Approximate values from a learned model for real and hypothetical materials (not simulated directly).

When carbon substituting for tellurium in MgO5Te2 in Pbcn is calculated with ML-HSE (remark: further charges may be stable), the (−/0) CTL above the VBM is 1.79 eV.

When silicon substituting for tellurium in InScTe3 in Cmc21 is calculated with ML-r2SCAN+rVV10 with HSE06 band edges (remark: further charges may be stable), the (−/0) CTL above the VBM is 0.32 eV.